Machine-learning estimates, not calculations

Task: estimate the ML-predicted r2SCAN+rVV10 result for HfSi2 (021) (Cmcm) with a Ru (10-10) (P6_3/mmc) overlayer.
Answer: W_sep 4.82 J m-2

Task: estimate the ML-predicted r2SCAN+rVV10 result for AlN (11-20) (P6_3mc) with a SrPd2 (111) (Fd-3m) overlayer (remark: this method failed a lab check: work of separation).
Answer: W_sep 1.61 J m-2

Task: estimate the ML-predicted r2SCAN+rVV10 result for CaGe2O5 (100) (P-1) with an Ar (111) (Fm-3m) overlayer.
Answer: W_sep 0.16 J m-2

Task: estimate the ML-predicted r2SCAN+rVV10 result for CdCN2 (01-12) (R-3m) with a VNi3 (001) (I4/mmm) overlayer (remark: this method failed a lab check: work of separation).
Answer: W_sep 2.03 J m-2

Q: What does ML-predicted r2SCAN+rVV10 give for BaTiO3 (210) (P4mm) with a Li3As (10-10) (P6_3/mmc) overlayer?
A: The W_sep is 1.26 J m-2.

Q: What does ML-predicted r2SCAN+rVV10 give for P63/mmc Lu(0001) on P42/mnm IrO2(110)?
A: The W_sep is 6.08 J m-2.

Q: What does ML-predicted r2SCAN+rVV10 give for PdCoO2 (01-12) (R-3m) with an AcH2 (111) (Fm-3m) overlayer?
A: The W_sep is 2.54 J m-2.

Task: estimate the ML-predicted r2SCAN+rVV10 result for RuSi (110) (P2_13) with a NaI (100) (Fm-3m) overlayer.
Answer: W_sep 0.43 J m-2

Q: What does ML-predicted r2SCAN+rVV10 give for ZnSe (110) (F-43m) with a TaSi2 (0001) (P6_422) overlayer (remark: this method failed a lab check: work of separation)?
A: The W_sep is 1.13 J m-2.

Q: What does ML-predicted r2SCAN+rVV10 give for TmTl (100) (Pm-3m) with a LaRh (010) (Cmcm) overlayer?
A: The W_sep is 2.01 J m-2.

Q: What does ML-predicted r2SCAN+rVV10 give for TaC (100) (Fm-3m) with a Cu (110) (Fm-3m) overlayer?
A: The W_sep is 2.25 J m-2.

Task: estimate the ML-predicted r2SCAN+rVV10 result for Ni (001) deposited on ReB2 (10−10) (rhenium diboride type) (remark: this method has passed no lab check, and failed one on pairs that react).
Answer: W_sep 5.19 J m-2

Task: estimate the ML-predicted r2SCAN+rVV10 result for LaAlO3 (110) (Pm-3m) with a CoPt (100) (P4/mmm) overlayer (remark: this method failed a lab check: work of separation).
Answer: W_sep 1.94 J m-2

Q: What does ML-predicted r2SCAN+rVV10 give for TaS3 (10-1) (P2_1/m) with a Pt (100) (Fm-3m) overlayer?
A: The W_sep is 1.46 J m-2.

Q: What does ML-predicted r2SCAN+rVV10 give for P63/mmc MnTe(10-10) on P-3m1 SrZn2As2(10-11)?
A: The W_sep is 0.37 J m-2.

Q: What does ML-predicted r2SCAN+rVV10 give for PbClF (001) (P4/nmm) with a NaHoS2 (10-14) (R-3m) overlayer?
A: The W_sep is 0.66 J m-2.

Task: estimate the ML-predicted r2SCAN+rVV10 result for Ti3O (0001) (P-31c) with a W (110) (Im-3m) overlayer.
Answer: W_sep 5.94 J m-2

Task: estimate the ML-predicted r2SCAN+rVV10 result for CaTi2O4 (001) (Cmcm) with a CuSe2 (001) (Pnnm) overlayer.
Answer: W_sep 1.81 J m-2

Q: What does ML-predicted r2SCAN+rVV10 give for Ir(001) on ReB2(11−20) (rhenium diboride structure) (remark: this method has passed no lab check, and failed one on pairs that react)?
A: The W_sep is 5.8 J m-2.

Q: What does ML-predicted r2SCAN+rVV10 give for Au (111) deposited on HfSi2 (111) (C49 type) (remark: this method has passed no lab check, and failed one on pairs that react)?
A: The W_sep is 2.29 J m-2.

Q: What does ML-predicted r2SCAN+rVV10 give for P42/mnm CrO2(110) on P21/c As2Se3(010) (remark: this method failed a lab check: work of separation)?
A: The W_sep is 0.72 J m-2.

Task: estimate the ML-predicted r2SCAN+rVV10 result for P4132 Ta3Al2C(110) on P4/nmm Ta2Se(001).
Answer: W_sep 1.18 J m-2

Q: What does ML-predicted r2SCAN+rVV10 give for Ta (110) deposited on GaPO4 (01−12) (berlinite type) (remark: this method failed a lab check: a work of adhesion's change between two substrates)?
A: The W_sep is 2.31 J m-2.

Q: What does ML-predicted r2SCAN+rVV10 give for CrB (021) (Cmcm) with a Ta2N (10-10) (P-31m) overlayer?
A: The W_sep is 5.11 J m-2.

Task: estimate the ML-predicted r2SCAN+rVV10 result for PbSe (111) (Fm-3m) with an AcH2 (111) (Fm-3m) overlayer (remark: this method failed a lab check: work of separation).
Answer: W_sep 0.8 J m-2

Task: estimate the ML-predicted r2SCAN+rVV10 result for HfSe2 (0001) (P-3m1) with a HfN (100) (Fm-3m) overlayer (remark: this method failed a lab check: work of separation).
Answer: W_sep 1.46 J m-2

Task: estimate the ML-predicted r2SCAN+rVV10 result for K2PdCl6 (110) (Fm-3m) with a Ca3SiO (100) (Pnma) overlayer.
Answer: W_sep 2.07 J m-2

Task: estimate the ML-predicted r2SCAN+rVV10 result for CoAsS (100) (Pca2_1) with a Zr5Si3 (10-10) (P6_3/mcm) overlayer (remark: this method failed a lab check: work of separation).
Answer: W_sep 3 J m-2

Q: What does ML-predicted r2SCAN+rVV10 give for TiGe2 (111) (Fddd) with an Ag (111) (Fm-3m) overlayer?
A: The W_sep is 1.5 J m-2.

Task: estimate the ML-predicted r2SCAN+rVV10 result for Ce (001) deposited on La2SiO5 (100) (X1 oxyorthosilicate type) (remark: this method failed a lab check: a work of adhesion's change between two substrates).
Answer: W_sep 1.22 J m-2

Task: estimate the ML-predicted r2SCAN+rVV10 result for I-43d Cu15Si4(100) on Fm-3m Ir(111).
Answer: W_sep 4.03 J m-2

Q: What does ML-predicted r2SCAN+rVV10 give for Im-3m Mo(100) on I4/m Nb4N5(001)?
A: The W_sep is 5.24 J m-2.